Estimates for ideal, clean interfaces

According to estimated r²SCAN+rVV10, the Ru7B3(11-20)/cadmium metaarsenate (10-11) interface (remark: this method failed a lab check: work of separation) has a work of separation of 2.09 J/m².

According to estimated r²SCAN+rVV10, P63/mmc Hf(10-11) on R-3m YOF(0001) (remark: this method failed a lab check: work of separation) has a work of separation of 0.93 J/m².

According to estimated r²SCAN+rVV10, Im-3m Fe(110) on R-3m Ba3As2O8(01-12) (remark: this method failed a lab check: work of separation) has a work of separation of 0.77 J/m².

At the estimated r²SCAN+rVV10 level, the nickel monoaluminide (110)/copper gallium sulfide (101) interface (remark: this method failed a lab check: work of separation) shows a work of separation of 1.27 J/m².

According to estimated r²SCAN+rVV10, the LaNi2(110)/antimony selenide (100) interface (remark: this method failed a lab check: work of separation) has a work of separation of 2.14 J/m².

According to estimated r²SCAN+rVV10, the Ti6O(10-10)/Mo5Ge3(100) interface has a work of separation of 4.6 J/m².

According to estimated r²SCAN+rVV10, the iron rhodium (110)/Ru2B3(10-10) interface has a work of separation of 4.59 J/m².

At the estimated r²SCAN+rVV10 level, the tin(110)/antimony(01-15) interface shows a work of separation of 0.75 J/m².

According to estimated r²SCAN+rVV10, the cobalt monogermanide (001)/Ti2AlC(0001) interface has a work of separation of 4.33 J/m².

At the estimated r²SCAN+rVV10 level, the calcium sulfide (100)/Ga2AsP(001) [zincblende (100)] interface shows a work of separation of 0.84 J/m².

At the estimated r²SCAN+rVV10 level, the arsenic trisulfide (010)/SrAgP(0001) interface shows a work of separation of 0.86 J/m².

At the estimated r²SCAN+rVV10 level, the Pd3Te2(110)/thallium indium diselenide (100) interface (remark: this method failed a lab check: work of separation) shows a work of separation of 0.7 J/m².

At the estimated r²SCAN+rVV10 level, the indium(001)/Mo5Ge3(100) interface shows a work of separation of 1.82 J/m².

According to estimated r²SCAN+rVV10, the terbium arsenide (100)/Ba2NF(10-14) interface (remark: this method failed a lab check: work of separation) has a work of separation of 1.11 J/m².

According to estimated r²SCAN+rVV10, the TmNiSb(100)/InGaAs2(100) [zincblende (110)] interface has a work of separation of 1.52 J/m².

At the estimated r²SCAN+rVV10 level, the tungsten disilicide (110)/strontium pyroniobate (010) interface (remark: this method failed a lab check: work of separation) shows a work of separation of 1.06 J/m².